Surrogate-model predictions

ML-estimated r²SCAN+rVV10 run on tetragonal Fe2B(211) on a B2 TiRe(100) substrate finished: interfacial work of separation = 4.82 J/m²
ML-estimated r²SCAN+rVV10 run on TaN(10-10) (P-62m) on a tetragonal Hf3Si2(100) substrate finished: interfacial work of separation = 4.03 J/m²
ML-estimated r²SCAN+rVV10 run on Pm-3m Ti3InN(111) on Fm-3m Pd(110) finished: interfacial work of separation = 4.63 J/m²
ML-estimated r²SCAN+rVV10 run on Im-3m V(110) on Pm-3m VRh3(110) finished: interfacial work of separation = 5.27 J/m²
ML-estimated r²SCAN+rVV10 run on Pm-3m YbIn(110) on Im-3m W(110) finished: interfacial work of separation = 3.04 J/m²
ML-estimated r²SCAN+rVV10 run on orthorhombic ZrPtGe(001) on an antifluorite Mg2Si(111) substrate (remark: this method failed a lab check: work of separation) finished: interfacial work of separation = 2.08 J/m²
ML-estimated r²SCAN+rVV10 run on Fm-3m DyH2(111) on Cmcm Nb2B3(010) finished: interfacial work of separation = 2.49 J/m²
ML-estimated r²SCAN+rVV10 run on Fm-3m PmPo(100) on P63/mmc Hf3Al3C5(0001) finished: interfacial work of separation = 1.57 J/m²
ML-estimated r²SCAN+rVV10 run on rhombohedral B(01-12) on an antifluorite Na2Te(110) substrate finished: interfacial work of separation = 0.85 J/m²
ML-estimated r²SCAN+rVV10 run on orthorhombic LaAsTe(001) on a hexagonal MoSe2(0001) substrate finished: interfacial work of separation = 0.36 J/m²
ML-estimated r²SCAN+rVV10 run on tetragonal Si3Ge(112) [diamond structure (110)] on a cubic Rb2S(110) substrate finished: interfacial work of separation = 0.94 J/m²
ML-estimated r²SCAN+rVV10 run on orthorhombic CoB(210) on a cubic SiGe(110) substrate (remark: this method failed a lab check: work of separation) finished: interfacial work of separation = 2.9 J/m²